Surrogate-model predictions

[surrogate HSE06] ferroelectric orthorhombic HfO2, In on Hf's site next to Sr on Hf's site: complex binding energy, In_Hf(-1) + Sr_Hf(0) → In_Hf–Sr_Hf(-1) = 0.46 eV